GdTiF7 (P21/c, no. 14) by ML-r²SCAN + SOC => coefficient α of the linear-in-k spin splitting in the conduction band 0.0000 eV Å